At the ML-r2SCAN+rVV10 level, Nd4Sb2Te (P3m1, #156) shows an elastic stiffness C13 of 39 GPa.
At the ML-r²SCAN level, Mg2PbSiP4 (I-4, #82) shows an elastic stiffness C13 of 52 GPa.
At the ML-r²SCAN level, Co2Ni2Zn (I4/mmm, #139) shows an elastic stiffness C13 of 162 GPa.
At the ML-r²SCAN level, Ca2Cu5Al5 (Pmmm, #47) shows an elastic stiffness C13 of 52 GPa.